## Ba3Rh2 (space group Cmmm)
ML-r²SCAN results
transverse speed of sound: 1.24 km s⁻¹

## La2ZnNbO6 (lanthanum zinc niobium oxide) (space group R-3, No. 148)
ML-r²SCAN results
transverse speed of sound: 2.73 km s⁻¹

## Al-In-Sn-Ru compound Al3InSn3Ru5 (space group P4/nmm, No. 129)
ML-r²SCAN results
transverse speed of sound: 2.88 km s⁻¹

## Al8Sb7N (space group F-43m)
ML-r²SCAN results
transverse speed of sound: 2.62 km s⁻¹

## Sr2TeO5 (space group Cmcm)
ML-r²SCAN results
transverse speed of sound: 2.62 km s⁻¹

## Sr2YBaAs2 (space group P-6m2)
ML-r²SCAN results
transverse speed of sound: 1.85 km s⁻¹

## H6N3NaSn (space group P21/c, No. 14)
ML-r2SCAN+rVV10 results
transverse speed of sound: 1.58 km s⁻¹

## CaCu2GeMnPd3 (space group P3m1, No. 156)
ML-r²SCAN results
transverse speed of sound: 2.04 km s⁻¹

## LiThSb2 (space group Pbcm)
ML-r²SCAN results
transverse speed of sound: 2.15 km s⁻¹

## MgNbRh5Zn2Zr3 (space group P4mm, No. 99)
ML-r²SCAN results
transverse speed of sound: 2.46 km s⁻¹

## AlCoN (aluminum cobalt nitride) (space group P4/mmm, No. 123)
ML-r²SCAN results
transverse speed of sound: 4.72 km s⁻¹

## CuNi3P8Tm8V4 (space group P1, No. 1)
ML-r²SCAN results
transverse speed of sound: 3.03 km s⁻¹

## Hg5Au6 (space group Immm)
ML-r²SCAN results
transverse speed of sound: 0.960 km s⁻¹

## Zr-Pd-Pt compound ZrPdPt (space group Cmcm, No. 63)
ML-r²SCAN results
transverse speed of sound: 2.06 km s⁻¹

## Ca-Ag-Nb-Al compound Ca3AgNb2Al3 (space group P-62m, No. 189)
ML-r²SCAN results
transverse speed of sound: 2.96 km s⁻¹

## NaTiP2 (space group P63/mmc)
ML-r²SCAN results
transverse speed of sound: 3.37 km s⁻¹

## Al-Cr-Pd-Au compound Al2CrPd5Au2 (space group Cmmm, No. 65)
ML-r²SCAN results
transverse speed of sound: 2.12 km s⁻¹

## N2STaTi4 (space group P-6m2, No. 187)
ML-r²SCAN results
transverse speed of sound: 4.19 km s⁻¹

## Yb-Rh-Al compound YbRhAl (space group Pnma, No. 62)
ML-r²SCAN results
transverse speed of sound: 1.99 km s⁻¹

## Y3Ga4Cu9Sn3 (space group P63/mmc)
ML-r²SCAN results
transverse speed of sound: 2.61 km s⁻¹

## OSe4Sr5 (space group I4, No. 79)
ML-r2SCAN+rVV10 results
transverse speed of sound: 2.60 km s⁻¹

## AsGePd (space group Pmn21, No. 31)
ML-r²SCAN results
transverse speed of sound: 2.56 km s⁻¹

## Rh-Pd-Pt compound RhPd2Pt5 (space group Fmmm, No. 69)
ML-r²SCAN results
transverse speed of sound: 2.11 km s⁻¹

## Hg-Ga compound HgGa (space group R-3m, No. 166)
ML-r²SCAN results
transverse speed of sound: 0.960 km s⁻¹

## CaAl2SnO6 (calcium aluminum tin oxide) (space group R3, No. 146)
ML-r²SCAN results
transverse speed of sound: 4.54 km s⁻¹

## ordered Hf0.2Zr0.8Zn (space group P4/mmm, No. 123)
ML-r²SCAN results
transverse speed of sound: 2.56 km s⁻¹

## LaAu5Ga2Si (space group P4/mmm)
ML-r²SCAN results
transverse speed of sound: 1.49 km s⁻¹

## Y4Co2Zn3 (space group P2/m)
ML-r²SCAN results
transverse speed of sound: 2.29 km s⁻¹

## YNb10O18 (space group P21/c)
ML-r²SCAN results
transverse speed of sound: 3.92 km s⁻¹

## Cd2Sb2O7 (space group Imma)
ML-r²SCAN results
transverse speed of sound: 3.56 km s⁻¹

## Ta-Zr-Rh compound TaZrRh4 (space group Cmmm, No. 65)
ML-r²SCAN results
transverse speed of sound: 2.73 km s⁻¹

## CoAgAs4 (cobalt silver arsenide) (space group P2/m, No. 10)
ML-r²SCAN results
transverse speed of sound: 2.59 km s⁻¹